Surrogate-model predictions

B-terminated aluminium diboride-type NbB2 (0001) with a Re (0001) overlayer by ML-predicted r2SCAN+rVV10 (remark: this method has passed no lab check, and failed one on pairs that react) → W_sep 5.03 J m⁻²
R-3m CdCl2(0001) on C2/m Y2Si2O7(110) by ML-predicted r2SCAN+rVV10 → W_sep 0.46 J m⁻²
P63/mmc Tm(10-11) on Fm-3m VN(100) by ML-predicted r2SCAN+rVV10 → W_sep 2.91 J m⁻²
Im-3m Cs(110) on Pm-3n Cr3Si(110) by ML-predicted r2SCAN+rVV10 → W_sep 1.02 J m⁻²
Pbam Ru5Si3(100) on Pnma BaCl2(001) by ML-predicted r2SCAN+rVV10 (remark: this method failed a lab check: work of separation) → W_sep 0.86 J m⁻²
Pm-3n Mo3Ga(110) on R-3m CsICl2(01-12) by ML-predicted r2SCAN+rVV10 (remark: this method failed a lab check: work of separation) → W_sep 2.42 J m⁻²
Imma BaAg2(112) on P4/nmm NaMgAs(101) by ML-predicted r2SCAN+rVV10 (remark: this method failed a lab check: work of separation) → W_sep 0.99 J m⁻²
cubic YPtSb (100)/cubic K2PdCl6 (100) junction by ML-predicted r2SCAN+rVV10 → W_sep 0.67 J m⁻²